Estimates, from a fitted model

For each compound: ML-estimated bulk modulus [gigapascals]; ML-estimated Young's modulus [GPa]; ML-estimated thermal conductivity [W/(m K)]; ML-estimated shear modulus [GPa]; ML-estimated melting temperature T_m [K]
Al2TeSe6 = 22.8 31.6 1.33 13 909
Ti5S2 = 146 182 4.12 69 1878
intermetallic CaIn4Co = 65 88 30.5 34 972
S2Y = 84 107 2.88 42 1764
Na5Ga3H14 (sodium gallium hydride) = 13.7 23.2 2.61 9 470
intermetallic Er3Ag2Al7 = 92 141 22.7 57 1413
Co4O (cobalt oxide) = 169 166 17.6 61 1501
rhombohedral Ga0.43Cr1.57O3 (gallium chromium oxide) (space group R-3c) = 226 287 7.3 110 2272